Cd₄La₈Pd₉Pt₃ (C2, #5) by ML-DFT-r2SCAN → bulk modulus B0 86 GPa
GeRh₂Zr (Fm3̄m, #225), (110) slab by an ML model of the study of adsorption in HSE06 (starting from r²SCAN's structures) → adsorption energy E_ads of CO calculated with the HSE06 hybrid functional -1.79 eV
MgN₂Si (Pna2₁, #33), interchange of one Mg atom and one Si atom, charge: 0 by ML-DFT-r2SCAN → defect formation energy E_form of a closely spaced antisite pair 3.14 eV
Ag₂₄ClF₇S₈ (R3, #146) by ML-DFT-r2SCAN → elastic shear modulus 8.2 GPa
NiAl (110) coating on Pd-terminated PdCoO₂ (0001) (delafossite structure) by ML-r²SCAN+rVV10 (remark: this method failed a lab check) → work of separation W_sep 4.77 J m-2
ordered Ti₁.₅Zr₀.₅Nb (P2₁/m, #11) by ML-DFT-PBEsol → bulk resistivity at room temperature 123 μΩ cm
GaAs₀.₂₅Sb₀.₇₅/Al₀.₃₁₂₅Ga₀.₆₈₇₅As₀.₃₇₅Sb₀.₆₂₅ interface, strained to InP (001) by ML-HSE06 + spin-orbit coupling (remark: this method failed a lab check) → valence band discontinuity ΔEv (positive if higher in GaAs₀.₂₅Sb₀.₇₅) 0.26 eV
AlAs₀.₆₂₅Sb₀.₃₇₅/Al₀.₁₂₅Ga₀.₈₇₅Sb interface, strained to InP (001) by ML-HSE06 + spin-orbit coupling (remark: this method failed a lab check) → valence band discontinuity ΔEv (positive if higher in AlAs₀.₆₂₅Sb₀.₃₇₅) -0.93 eV
AsIn (P6₃mc, #186), (101̄0) slab by ML-RPBE → RPBE adsorption energy of OOH 3.83 eV
In₃La₃S₂SiTe₉Zn₃ (P2₁/m, #11), aluminum replacing zinc by ML-DFT-HSE06 (remark: further charges may be stable) → ε(+1/0) − Ev 0.94 eV
Pt, isolated Al impurity by ML-DFT-r2SCAN → dissolution energy from the elemental solute -2.96 eV
H₆Mg₂Re (P2₁/c, #14), 300 K by ML-DFT-r2SCAN → isotopically pure lattice thermal conductivity 4.4 W/m-K
a-Te₀.₅Ga₀.₂₁Se₀.₁₉Si₀.₁ by ML-DFT-HSE06 (remark: a learned potential made the glass) → estimated Eg (without band tails) 1.66 eV
La3AlVSe7 (P63) by ML-DFT-r2SCAN → estimated band gap 1.61 eV
Na2ZnP2O7 (P-1), (010) surface, from the bulk band edges by ML-DFT-r2SCAN → E_vac − E_VBM 6.82 eV
Ag₂B₂SSe₃ (Pmn2₁, #31), (210) slab by ML-DFT-r2SCAN → surface energy γ 0.22 J m-2
a-Al₀.₅₄Si₀.₃₂Ca₀.₁₄O₁.₅₉ by ML-r²SCAN+rVV10 (remark: a learned potential made the glass) → E_form -3.17 eV per atom
Ga₉In₄Mo₂Zr₃ (P31m, #157) by ML-DFT-r2SCAN → bulk modulus B0 100 GPa
amorphous Hf71W18Mo7Al4 oxide by ML-DFT-r2SCAN (remark: a learned potential made the glass) → DC dielectric constant 16.0
CoGa (110) contact to NiTiO₃ (0001) by ML-r²SCAN+rVV10 with HSE06 band edges (remark: this method failed a lab check) → n-type Schottky barrier 1.87 eV
O₉Te₃Tl₂ (P2₁/c, #14) by ML-HSEsol → estimated band gap 3.41 eV
Hg₃LiO₆Sb (C2, #5) by ML-DFT-r2SCAN (remark: without LO-TO splitting) → highest-frequency Γ mode without LO–TO splitting 686 1/cm
a-Te₀.₇₈In₀.₁₃Se₀.₀₉ by ML-r²SCAN with HSE06's shift (remark: a learned potential made the glass; this method failed a lab check) → estimated optical band gap Eg from the Tauc plot 0.62 eV
BaBi₂Se₄ (Imma, #74) by ML-r²SCANh → ε_inf 10.3